Estimates for ideal, clean interfaces

estimated r2SCAN+rVV10 gives P-3m1 SiTe2 (01-11) on an I4_1md TaAs (001) substrate an ideal work of separation of 3.4 J/m².
estimated r2SCAN+rVV10 predicts that Pca2_1 Bi2MoO6 (100) on a Cmc2_1 SrBi2Ta2O9 (100) substrate has an ideal work of separation of 0.91 J/m².
estimated r2SCAN+rVV10 predicts that P6/mmm YSi2 (10-10) on a Pm-3m TbZn (100) substrate has an ideal work of separation of 2.64 J/m².
estimated r2SCAN+rVV10 predicts that Cmcm NbB (111) on a C2/c SrGeO3 (11-1) substrate (remark: this method failed a lab check: work of separation) has an ideal work of separation of 1.44 J/m².